Estimates from a network trained on simulations for possibly hypothetical materials (not first-principles results)

We ran ML-r2SCAN with HSE06 band edges on Br at the O position (Br_O) in Mg₃O₄Zn [Pm3̄m] (at the chemical potential limit most favorable to the defect) (remark: further charges may be stable) and found that its midgap formation energy is 3.55 eV.

When Cl at the S position (Cl_S) in CdS₄SiTl₂ [I4̄2m] is calculated with an ML model of the study of a defect (r2SCAN, against HSE06's band edges, with one trapped carrier's self-interaction removed) (remark: further charges may be stable), the defect formation energy for a midgap Fermi level, minimized over the allowed atomic chemical potentials is 0.48 eV.

We ran ML-r2SCAN+rVV10 with HSE06 band edges on Ag vacancy in AgAlTe2 [I-42d] (in the growth that favours it most) (remark: further charges may be stable) and found that its midgap formation energy is -0.33 eV.

We ran an ML model of the study of a defect (r2SCAN, against HSE06's band edges) on interstitial H in YCu2ScTe2Se2 [P21/m] (remark: further charges may be stable) and found that its defect formation energy for a midgap Fermi level, minimized over the allowed atomic chemical potentials is 1.63 eV.

We ran an ML model of the study of a defect (r2SCAN, against HSE06's band edges) on interstitial H (Hᵢ) in BeBi₂Cs₄ [R3̄m] (remark: further charges may be stable) and found that its defect formation energy for a midgap Fermi level, minimized over the allowed atomic chemical potentials is 0.82 eV.

When N vacancy in BaTiN2 [P4/nmm] (in the growth that favours it most) is calculated with ML-r2SCAN with HSE06 band edges (remark: further charges may be stable), the midgap formation energy is -0.32 eV.

We ran ML-r2SCAN with HSE06 band edges on a vacant Zr site (Va_Zr) in Lu₂O₈PbZr [Ibca] (at the chemical potential limit most favorable to the defect) (remark: further charges may be stable) and found that its midgap formation energy is 5.89 eV.

We ran ML-r2SCAN+rVV10 with HSE06 band edges on a Fe-on-Sc antisite (Fe_Sc) in FeScSe₃ [Ibam] (at the chemical potential limit most favorable to the defect) (remark: further charges may be stable) and found that its midgap formation energy is 0.61 eV.

When N at the S position (N_S) in C₂Na₂S₄ [P2₁/c] (at the chemical potential limit most favorable to the defect) is calculated with ML-r2SCAN with HSE06 band edges (remark: further charges may be stable), the midgap formation energy is 2.67 eV.

When an As-on-Zn antisite (As_Zn) in As₂CaZn₂ [P3̄m1] (at the chemical potential limit most favorable to the defect) is calculated with ML-r2SCAN with HSE06 band edges (remark: further charges may be stable), the midgap formation energy is 1.98 eV.

When C at the Mg position (C_Mg) in GeMgP₂ [I4̄2d] is calculated with an ML model of the study of a defect (r2SCAN, against HSE06's band edges) (remark: further charges may be stable), the defect formation energy for a midgap Fermi level, minimized over the allowed atomic chemical potentials is 3.27 eV.

We ran ML-r2SCAN with HSE06 band edges on a vacant Sr site (Va_Sr) in MnO₆SrW [P2₁/c] (at the chemical potential limit most favorable to the defect) (remark: further charges may be stable) and found that its midgap formation energy is 3.10 eV.

When K at the Ba position (K_Ba) in BaS₄SiSn [P2₁/m] (at the chemical potential limit most favorable to the defect) is calculated with ML-r2SCAN with HSE06 band edges (remark: further charges may be stable), the midgap formation energy is -0.23 eV.

We ran ML-r2SCAN with HSE06 band edges on C at the O position (C_O) in B₂BiGaO₆ [R3̄] (at the chemical potential limit most favorable to the defect) (remark: further charges may be stable) and found that its midgap formation energy is 5.13 eV.

We ran ML-r2SCAN with HSE06 band edges on Al on Zn's site in BaZn2(AsO4)2 [P21/c] (in the growth that favours it most) (remark: further charges may be stable) and found that its midgap formation energy is -0.28 eV.

We ran ML-r2SCAN with HSE06 band edges on O vacancy in MgZn2O3 [Imm2] (in the growth that favours it most) (remark: further charges may be stable) and found that its midgap formation energy is 0.96 eV.

We ran an ML model of the study of a defect (r2SCAN+rVV10, against HSE06's band edges) on K on Ba's site in Ba2AsCl [R-3m] (remark: further charges may be stable) and found that its defect formation energy for a midgap Fermi level, minimized over the allowed atomic chemical potentials is 0.66 eV.

When Pm on La's site in LaNbO4 [C2/c] (in the growth that favours it most) is calculated with ML-r2SCAN with HSE06 band edges (remark: further charges may be stable), the midgap formation energy is 0.04 eV.

We ran ML-r2SCAN with HSE06 band edges on Al at the Hf position (Al_Hf) in o-HfO₂ [Pca2₁] (at the chemical potential limit most favorable to the defect) (remark: further charges may be stable) and found that its midgap formation energy is 0.87 eV.

We ran an ML model of the study of a defect (r2SCAN+rVV10, against HSE06's band edges) on interstitial H (Hᵢ) in AsIn₂P [P4̄m2] (remark: further charges may be stable) and found that its defect formation energy for a midgap Fermi level, minimized over the allowed atomic chemical potentials is 1.39 eV.

When As at the Ge position (As_Ge) in CaGe₂ [Pnma] (at the chemical potential limit most favorable to the defect) is calculated with ML-r2SCAN with HSE06 band edges (remark: further charges may be stable), the midgap formation energy is 0.59 eV.

When a vacant Y site (Va_Y) in O₈TiY₄ [Pnma] (at the chemical potential limit most favorable to the defect) is calculated with ML-r2SCAN with HSE06 band edges (remark: further charges may be stable), the midgap formation energy is 2.48 eV.

When a vacant Ba site (Va_Ba) in Ba₂NbO₆Tl [Fm3̄m] (at the chemical potential limit most favorable to the defect) is calculated with ML-r2SCAN with HSE06 band edges (remark: further charges may be stable), the midgap formation energy is 1.16 eV.

When Mg at the Cu position (Mg_Cu) in BiCuO₈W₂ [P1̄] (at the chemical potential limit most favorable to the defect) is calculated with ML-r2SCAN with HSE06 band edges (remark: further charges may be stable), the midgap formation energy is 0.99 eV.